# Properties predicted by machine learning for real and hypothetical materials

1. GeTaO₄ (Cc), (010) surface, from the bulk band edges: ML-r2SCAN meta-GGA ionisation energy 6.92 eV